Machine-learning estimates, not calculations

{"formula": "Li (110) deposited on Sc-terminated ScB2 (11−21)", "xc": "ML-predicted r2SCAN+rVV10", "remark": "this method has passed no lab check, and failed one on pairs that react", "ideal work of separation [J/m^2]": 1.51}
{"formula": "P-6m2 WN(0001) on Fm-3m SrO(100)", "xc": "ML-predicted r2SCAN+rVV10", "remark": "this method failed a lab check: work of separation", "ideal work of separation [J/m^2]": 1.51}